Surrogate-model predictions

Q: What does estimated r2SCAN give for F substituting O and migrating via a O vacancy, q = +1 in TiO2 (I41/amd) (anatase)?
A: The migration barrier is 2.34 eV.

Q: What does estimated HSE06 give for Cd at a Si site next to a Li_Si substitution in sinoite (Si2N2O) (remark: shallow levels aren't counted)?
A: The thermodynamic +1/0 level above the valence band is 0.55 eV.

Q: What does ML-r2SCAN give for H migration by the vacancy mechanism in SiC (F-43m) (3C, on Si's site, paired with a vacancy of Si, charge +1)?
A: The migration barrier is 3.05 eV.

Task: estimate the surrogate HSE06 result for the -1 state of P on the O site paired with a O vacancy in MgO (rock-salt).
Answer: migration barrier 4.82 eV

Task: estimate the ML-HSE06 result for a complex of a Zn_Al substitution and a sodium atom at an interstitial site in corundum (Al2O3) (remark: shallow levels aren't counted).
Answer: energy of the +2/+1 transition below the conduction band bottom 7.9 eV

Task: estimate the estimated HSE06 result for the +1 state of Pd in interstitial configuration in bulk hexagonal BN.
Answer: migration enthalpy 0.17 eV

Q: What does ML-predicted r2SCAN give for Zr in interstitial configuration, q = +4 in YOF (R-3m) (rhombohedral)?
A: The energy barrier for diffusion (excluding formation) is 2.12 eV.

Task: estimate the ML-predicted HSE06 result for the first-neighbour pair formed by Nb substituting for In and the Cu interstitial in zinc-blende InP (F-43m).
Answer: binding energy associated with Nb_In(0) + Cu_i(+1) → Nb_In–Cu_i(+1) 0.34 eV

Q: What does ML-predicted r2SCAN give for mobile interstitial Br in the +1 charge state in ZnTe (F-43m) (zinc-blende)?
A: The migration barrier is 0.61 eV.

Q: What does ML-predicted HSE06 give for Pd on Ge's site next to Sb on Ge's site in diamond-cubic Ge (remark: shallow levels aren't counted)?
A: The transition level for 0/-1 relative to the VBM is 0.41 eV.

Task: estimate the estimated HSE06 result for the Ta-on-Si substitution immediately neighbouring C at a site normally held by Si in beta-Si3N4 (P63/m).
Answer: binding energy (positive if they attract) (between neutral defects) 1.39 eV

Task: estimate the ML-predicted HSE06 result for interstitial yttrium diffusion in ZrO2 (P42/nmc) (tetragonal, charge +1).
Answer: long-range migration barrier 1.85 eV